Surrogate-model predictions

[ML-predicted HSE06] α-quartz silicon dioxide, Hᵢ–Liᵢ pair: binding energy (positive if they attract) (H_i(-1) + Li_i(+1) → H_i–Li_i(0)) = 1.91 eV
[ML-HSE06] monoclinic zirconium oxide, Cl_{O}–Hf_{Zr} pair: binding energy (positive if they attract) (between neutral defects) = 0.09 eV
[ML-estimated HSE06] bixbyite indium sesquioxide in Ia3̄, no. 206, B_{In}–Na_{In} pair: binding energy (positive if they attract) (between neutral defects) = 1.06 eV
[ML-estimated HSE06] monoclinic HfO2 in P21/c, Cu on Hf's site next to Ti on Hf's site: binding energy (positive if they attract) (between neutral defects) = 0.31 eV